Rough figures, taken from calculations and perturbed at random

We ran approximate HSE06 on Al on Si's site next to N on O's site in α-quartz SiO2 and found that its binding energy (positive if they attract) (Al_Si(-1) + N_O(0) → Al_Si–N_O(-1)) is -0.19 eV.
We ran approximate HSE06 on a nearest-neighbor pair of an extra, interstitial H atom and a F_i interstitial in monoclinic HfO2 (remark: F_i–H_i can rearrange into a lower defect; F_i can rearrange into a lower defect) and found that its binding energy (positive if they attract) (F_i(-1) + H_i(+1) → F_i–H_i(0)) is 0.44 eV.
When the C_Ga-Ge_Ga pair in wurtzite GaN [P63mc] is calculated with approximate HSE06, the binding energy evaluated at the conduction band's bottom is 0.42 eV.
When Ge on Si's site next to S on C's site in 4H-SiC is calculated with approximate HSE06, the binding energy, neutral complex from neutral partners is 0.13 eV.
We ran approximate HSE06 on hafnium at an aluminum site next to substitutional hafnium on the aluminum sublattice in sapphire (Al2O3) and found that its binding energy for Hf_Al(+1) + Hf_Al(+1) → Hf_Al–Hf_Al(+2) is -0.15 eV.
We ran approximate HSE06 on Sr occupying one Zr site immediately neighbouring a single Si atom replacing Zr in monoclinic ZrO2 (remark: the host may rearrange around Si_Zr–Sr_Zr(0); the host may rearrange around Sr_Zr(0)) and found that its binding energy of the neutral pair is 1.54 eV.
When hafnium substituting for silicon paired with a silicon atom occupying a nitrogen site in β-Si3N4 is calculated with approximate HSE06, the pair binding energy (Hf_Si(-1) + Si_N(-1) → Hf_Si–Si_N(-2)) is -0.09 eV.
When a complex of N at an O site and a La vacancy in hexagonal La2O3 [P-3m1] is calculated with approximate HSE06, the stabilization energy of the pair in N_O(-1) + v_La(-3) → N_O–v_La(-4) is -0.64 eV.
When a complex of a single Ti atom replacing Al and substitutional O on the N site at nearest-neighbour separation in wurtzite AlN is calculated with approximate HSE06, the pair binding energy (O_N(+1) + Ti_Al(0) → O_N–Ti_Al(+1)) is 0.02 eV.
When an Y atom occupying a Zr site next to an Y_Zr substitution in zircon-type ZrSiO4 is calculated with approximate HSE06, the equilibrium binding energy at the valence band's top is 0.72 eV.
We ran approximate HSE06 on C on O's site next to Sn on In's site in bixbyite In2O3 [Ia-3] and found that its binding energy (positive if they attract) (between neutral defects) is 0.56 eV.
When the 1NN complex of substitutional Y on the Zr site with Sc substituting for Hf in Hf0.5Zr0.5O2 in hafnia's polar orthorhombic form, with Hf and Zr in alternate (001) planes is calculated with approximate HSE06, the binding energy (positive if they attract) (Sc_Hf(0) + Y_Zr(0) → Sc_Hf–Y_Zr(0)) is 0.74 eV.
When the nearest-neighbour pair of a single Be atom replacing In and Be substituting for In in zinc-blende InP is calculated with approximate HSE06, the complex binding energy with E_F at the conduction band's bottom is -0.35 eV.
We ran approximate HSE06 on H at an interstitial site next to a single C atom replacing S in 2H-WS2 [P63/mmc] and found that its binding energy for all-neutral constituents is 3.6 eV.
We ran approximate HSE06 on Au on Si's site next to interstitial O in diamond cubic Si [Fd-3m] and found that its pair binding energy (Au_Si(+1) + O_i(0) → Au_Si–O_i(+1)) is 0.98 eV.
We ran approximate HSE06 on a H_i interstitial beside P in place of one Si atom in Si2N2O [Cmc21] and found that its binding energy, neutral complex from neutral partners is 3.34 eV.
When the In monovacancy immediately neighbouring the H_i defect in InGaZnO4 [P2/m] (an ordered alloy) is calculated with approximate HSE06, the Fermi-level-dependent binding energy at the conduction band's bottom is 2.63 eV.
We ran approximate HSE06 on N on the O sublattice paired with F at a site normally held by O at nearest-neighbour distance in HfSiO4 [I41/amd] and found that its binding energy associated with F_O(+1) + N_O(+2) → F_O–N_O(+3) is -0.52 eV.
We ran approximate HSE06 on the C_B substitutional defect adjacent to S at a site normally held by N in c-BN (remark: C_B–S_N(-2) can rearrange into a lower defect; C_B–S_N(-2) has rearranged away from the named sites; C_B–S_N can rearrange into a lower defect) and found that its pair binding energy (C_B(-1) + S_N(+1) + 2 e⁻ → C_B–S_N(-2)) is 1.86 eV.
When a missing gallium atom beside substitutional zinc on the gallium sublattice in GaSb-I is calculated with approximate HSE06, the complex binding energy with E_F at mid-gap is 0.07 eV.
We ran approximate HSE06 on the In_Ga-S_As pair in zinc-blende GaAs [F-43m] and found that its neutral-state association energy is -0.25 eV.